# Machine-learning estimates for real and hypothetical materials (not calculations)

| formula | space group | method | plasma energy ħω_p [eV] |
|---|---|---|---|
| KAg3F6 | Cmmm, #65 | ML-DFT-r2SCAN | 1.25 |